Surrogate-model predictions

surrogate r²SCAN+rVV10 run on LiB3O5(100) [Pna2_1] grown on FeSi(110) [P2_13] finished: work of separation = 0.8 J/m²
surrogate r²SCAN+rVV10 run on YPt3(100) [Pm-3m] grown on GaAs(110) [F-43m] (remark: this method failed a lab check: work of separation) finished: work of separation = 3 J/m²
surrogate r²SCAN+rVV10 run on Im-3m W(110) on Fm-3m LiI(110) (remark: this method failed a lab check: work of separation) finished: work of separation = 0.7 J/m²
surrogate r²SCAN+rVV10 run on YPd3(100) [Pm-3m] grown on NaF(100) [Fm-3m] (remark: this method failed a lab check: work of separation) finished: work of separation = 0.6 J/m²
surrogate r²SCAN+rVV10 run on Ce(001) on YVO4(110) (zircon structure) (remark: this method failed a lab check: a work of adhesion's change between two substrates) finished: work of separation = 1.7 J/m²
surrogate r²SCAN+rVV10 run on P63/mmc Ti(10-11) on P63/mmc NbSe2(0001) finished: work of separation = 3 J/m²
surrogate r²SCAN+rVV10 run on Sb(0001) [R-3m] grown on HoTl(110) [Pm-3m] finished: work of separation = 1.1 J/m²
surrogate r²SCAN+rVV10 run on Ca2Sn(001) [Pnma] grown on GaN(10-10) [P6_3mc] finished: work of separation = 1.4 J/m²
surrogate r²SCAN+rVV10 run on ThSiO4(110) [I4_1/amd] grown on ZnCl2(110) [Pna2_1] finished: work of separation = 0.9 J/m²
surrogate r²SCAN+rVV10 run on Fm-3m Co(110) on Pm-3m PrCd(111) finished: work of separation = 3.3 J/m²
surrogate r²SCAN+rVV10 run on Cu3Au(111) on N-ended Ta2N(11−21) (ε-Fe2N structure) (remark: this method has passed no lab check, and failed one on pairs that react) finished: work of separation = 2 J/m²
surrogate r²SCAN+rVV10 run on Pm-3m ScPt(110) on C2/c PrNbO4(22-1) (remark: this method failed a lab check: work of separation) finished: work of separation = 1.6 J/m²
surrogate r²SCAN+rVV10 run on Li(110) [Im-3m] grown on RbH(100) [Fm-3m] (remark: this method failed a lab check: work of separation) finished: work of separation = 0.4 J/m²
surrogate r²SCAN+rVV10 run on Rh(111) deposited on MoN(0001) (remark: this method has passed no lab check, and failed one on pairs that react) finished: work of separation = 3.5 J/m²